* SnZrSr3O7 in P21: ML-r2SCANh static dielectric constant 20.3
* VCd4Te2Au3S6 in P213: ML-r²SCAN static dielectric constant 12.1